Estimates for ideal, clean interfaces

estimated r2SCAN+rVV10 gives V(110) on HfSi(210) (remark: this method has passed no lab check, and failed one on pairs that react) a work of separation of 4.26 J/m².

estimated r2SCAN+rVV10 predicts that cubic HfIr₃(111)/cubic ZrW₂(111) has a work of separation of 6.01 J/m².